Machine-learning estimates, not calculations

{"compound": "Ni2Si (001)/Ta (100) interface", "method": "ML-estimated r2SCAN+rVV10", "work of separation [J/m²]": 4.76}
{"compound": "P6222 NbSi2(10-10) on P6/mmm NbAu2(10-11)", "method": "ML-estimated r2SCAN+rVV10", "work of separation [J/m²]": 3.21}
{"compound": "SrNb4O6 (001)/AuSn4 (010) interface", "method": "ML-estimated r2SCAN+rVV10", "work of separation [J/m²]": 0.97}
{"compound": "TiRu (111)/HoMg (100) interface", "method": "ML-estimated r2SCAN+rVV10", "work of separation [J/m²]": 3.75}